rhombohedral Ti$_2$CN(10$\bar{1}$4) (R$\bar{3}$m, No. 166) by ML-r2SCAN meta-GGA => adsorption energy of NH3 by r2SCAN -0.71 eV
TiMn12 (P-4m2), neutral Mn vacancy, Mn-rich by ML-r2SCAN meta-GGA => formation energy 1.27 eV
orthorhombic W$_3$Sc$_2$O$_{12}$, substitutional Mg on the Sc site by ML-r2SCAN with HSE06 band edges (remark: further charges may be stable) => transition level above valence band (0/-1) 1.35 eV
amorphous Si$_{75}$Zr$_{19}$H$_6$ (mass density 2.175 g cm⁻³) by ML-r2SCAN+rVV10 (remark: a learned potential made the glass) => formation energy -0.01 eV/atom
trigonal IrCrCaO$_6$ (P$\bar{3}$1c, No. 163), O vacancy hopping, ion charge: -2, path: the easiest by ML-HSE06 on a learned potential's paths => migration barrier 1.04 eV
monoclinic ScKSiS$_4$ (P2$_1$, No. 4) by ML-r2SCAN+rVV10 => shear modulus 17.3 GPa
Na2AgGdBr6 (C2) by ML-HSE06 hybrid DFT => estimated band gap 4.41 eV
amorphous Si97Ti3 oxynitride with 31% N by ML-r2SCAN meta-GGA (remark: a learned potential made the glass) => estimated gap with tail states 2.42 eV
hexagonal CrNi$_3$Zr$_2$(10$\bar{1}$2) (P$\bar{6}$m2, No. 187) by ML-r2SCAN meta-GGA => work function 3.75 eV
largely disordered BeIr/HfO$_2$ by ML-r2SCAN meta-GGA (remark: a learned potential made the glass) => unrelaxed work of separation 3.10 J/m²
Zn5Si (Cmmm), Zn migration by the vacancy mechanism, path: the easiest by ML-r2SCAN on a learned potential's paths => migration barrier 0.28 eV
CaSnO3/LaGaO3 on GdScO3(001) by an ML model of a dielectric-dependent hybrid with spin–orbit coupling (remark: this method failed a lab check) => hole barrier from the first layer into the second -0.72 eV
single-layer SnS$_2$ on a Ti$_3$C$_2$Cl$_2$ electrode by ML-r2SCAN+rVV10 => unrelaxed work of separation 0.23 J/m²
tetragonal Co$_2$Zr$_2$GeTe (I$\bar{4}$2d, No. 122) by ML-r2SCAN meta-GGA => electronic permittivity by r2SCAN 17.5
cubic Cd$_7$HgS$_8$ (F$\bar{4}$3m, No. 216), Cd$_{\mathrm{i}}$ migration, ion charge: 2, path: the easiest by ML-HSE06 on a learned potential's paths => migration barrier 0.68 eV
cubic SnF$_3$(100) on SiO$_2$(101) (I$\bar{4}$2d) by ML-r2SCAN+rVV10 with HSE06 band edges => valence offset (film less substrate) 1.83 eV
stack with a mixed oxide of thulium (50%) and gadolinium (50%) between amorphous SiO$_2$ and amorphous HfO$_2$ by ML-r2SCAN meta-GGA (remark: a learned potential made the glass; this method failed a lab check; the HfO2 is largely crystalline) => threshold shift -0.346 V
tetragonal SnBeAg$_2$S$_4$ (I$\bar{4}$, No. 82), substitutional F on the S site, growth conditions giving the lowest defect formation energy by ML-r2SCAN with HSE06 band edges (remark: further charges may be stable) => formation energy with Fermi level in mid gap 1.76 eV
orthorhombic BaH$_2$(100) on orthorhombic CaNb$_2$O$_4$(100) by ML-r2SCAN+rVV10 with HSE06 band edges => valence offset (film less substrate) -2.23 eV
amorphous B57Ba33Al10 oxide by ML-r2SCAN meta-GGA (remark: a learned potential made the glass) => static dielectric constant 8.8
GaAs0.75P0.0625Sb0.1875/AlAs0.3125P0.6875 on GaAs(110) by ML-HSE06 with spin–orbit coupling (remark: this method failed a lab check) => hole barrier from the first layer into the second 1.09 eV
tetragonal AlFeGe (P4/nmm, No. 129) by ML-r2SCAN meta-GGA => plasma frequency 3.55 eV
cubic OsHfAs(110) (F$\bar{4}$3m, No. 216) by an ML model of the study of adsorption in HSE06+D4 (starting from r2SCAN's structures) => adsorption energy of H by HSE06+D4 -1.05 eV
KAsS3 (R-3) by ML-r2SCAN and r2SCAN+rVV10 => electronic permittivity 5.02